Machine-learning estimates for materials that may not exist.

ML-r2SCAN meta-GGA predicts that MgMn4Ga6Ru2 (C222) has a V/N of 14.7 Å³/atom.
ML-r2SCAN meta-GGA gives V₅WMg₆ (Cmmm) a V/N of 17.3 Å³/atom.
ML-GGA-PBEsol gives Cu₄Bi₂O (Cmcm) a V/N of 16.6 Å³/atom.
ML-HSEsol predicts that AcBiCr₂O₆ (Pm) has a V/N of 11.8 Å³/atom.
ML-r2SCAN meta-GGA gives AlAsS (Pnma) a V/N of 22.9 Å³/atom.
ML-r2SCAN meta-GGA gives SrZrTiTaN₄ (R3m) a V/N of 11.9 Å³/atom.
ML-r2SCAN meta-GGA gives Ti2NbAl (Cmcm) a V/N of 16.8 Å³/atom.
ML-r2SCAN meta-GGA predicts that Zr₃Rh₉Zn₃Si₂ (P6̄2m) has a V/N of 14.7 Å³/atom.